Machine-learning estimates, not calculations

compound  case  method  binding energy of the complex formed via As_O(+3) + Ta_Hf(+1) → As_O–Ta_Hf(+4) [eV]
polar orthorhombic HfO2  arsenic replacing an oxygen atom next to a tantalum atom occupying a hafnium site  ML-HSE06  -0.06